Estimated by a model fitted to DFT

compound, symmetry, case, theory, remark, result
bixbyite In2O3, -, complex of the C_i defect and O at an interstitial site at nearest-neighbour separation, ML-predicted HSE06, shallow levels aren't counted, transition level above valence band (+4/+2) 0.87 eV
monoclinic ZrO2, P21/c, substitutional Si on the Zr sublattice paired with a W atom occupying a Zr site, ML-estimated HSE06, -, binding energy (positive if they attract) (Si_Zr(-2) + W_Zr(-1) → Si_Zr–W_Zr(-3)) -0.26 eV
hexagonal La2O3, -, "Nb atom occupying a La site next to an extra, interstitial H atom", estimated HSE06, -, charge-conserving binding energy for Nb_La(0) + H_i(-1) → Nb_La–H_i(-1) 0.28 eV
monoclinic HfO2, P21/c, first-neighbour pair formed by Re substituting for Hf and substitutional Nb on the Hf site, surrogate HSE06, shallow levels aren't counted, +1/0 charge-state transition energy above the VBM 3.72 eV
alpha-quartz SiO2, -, interstitial Cu next to interstitial F, ML-predicted HSE06, -, binding energy (positive if they attract) (Fermi level at the valence band's top) -0.33 eV
diamond-cubic Ge, Fd-3m, first-neighbour pair formed by an interstitial Li atom and one Cr atom in an interstitial position, ML-HSE06, -, neutral binding energy 0.41 eV
SnO2, P42/mnm, "+2 state of the interstitial Si atom, rutile", estimated HSE06, -, migration barrier 1.07 eV
diamond cubic Si, Fd-3m, "extra, interstitial Fe atom next to an extra, interstitial O atom", estimated HSE06, -, fixed-charge binding energy for Fe_i(+1) + O_i(0) → Fe_i–O_i(+1) 0.44 eV
hexagonal GaN, -, 1NN complex of one Hf atom in place of a host Ga atom with the Hf_Ga substitutional defect, ML-estimated HSE06, -, binding energy for E_F pinned at the conduction band's bottom -0.17 eV
B4 ZnO, -, Cd on Zn's site next to Na on Zn's site, estimated HSE06, shallow levels aren't counted, transition level above valence band (0/-1) 0.88 eV
HfZrO4, Pc, "S-on-O substitution adjacent to the O interstitial, an ordered alloy", ML-HSE06, -, energy released by the reaction S_O(0) + O_i(0) → S_O–O_i(0) 1.75 eV
beta-Ga2O3, C2/m, nearest-neighbor pair of the Ga vacancy and a Li_Ga substitution, estimated HSE06, shallow levels aren't counted, -4/-5 level relative to the VBM 3.01 eV